Surrogate-model predictions

- CoAl2O4(110)/Rb2S(110): ML-r2SCAN+rVV10 work of separation 1.1 J/m²
- P63/mmc Ru(0001) on Cmcm La3TaO7(110): ML-r2SCAN+rVV10 (remark: this method failed a lab check: work of separation) work of separation 1.1 J/m²